Within ML-r²SCAN+rVV10 with HSE06 band edges, the SnO₂ (100)/Zn (0001) interface is found to have an Ec − EF at the interface of -0.60 eV.
cubic ZnFe₂O₄ (110) on a cubic CaSe (100) substrate was studied in ML-r²SCAN+rVV10 (remark: this method failed a lab check), where its W_sep equals 0.92 J/m^2.
Within ML-r²SCAN+rVV10, the CeO₂ (111)/Mo (110) interface (remark: this method failed a lab check) is found to have a W_sep of 2.49 J/m^2.
Within ML-r²SCAN+rVV10, Mg₅SSe₄ (100) in I4̄m2 (from the bulk band edges) is found to have an ionization potential (IP) of 6.35 eV.
Os on S's site in CuInS2 in I-42d was studied in ML-HSE06 (remark: further charges may be stable), where its acceptor level (0/1-) above Ev equals 0.91 eV.
Within ML-r²SCAN, Mo₂Pd₃Mn₃ in P6̄m2 is found to have a formation energy of -0.11 eV atom⁻¹.
Within ML-r²SCAN, the (10-10) surface of IrBe3 in P63/mmc is found to have an E_vac − EF of 4.59 eV.
The (011) surface of Ni14PdCu in Amm2 was studied in ML-RPBE, where its adsorption energy of CO calculated with the RPBE functional equals -1.53 eV.
Within ML-r²SCAN, NaZn₂Al₄ (100) in Cmmm is found to have an E_vac − EF of 3.87 eV.
ThSiS₄ (001) in I4̄2d was studied in ML-r²SCAN, where its ionization potential (IP) equals 6.49 eV.
Within ML-r²SCAN, SmMo₂Ni₁₀ in Immm (remark: 4f levels left out) is found to have an estimated band gap of 0.00 eV.
R-3m Bi2GeTe4(0001) on R-3 ZnGeO3(0001) was studied in ML-r²SCAN+rVV10 (remark: this method failed a lab check), where its W_sep equals 0.44 J/m^2.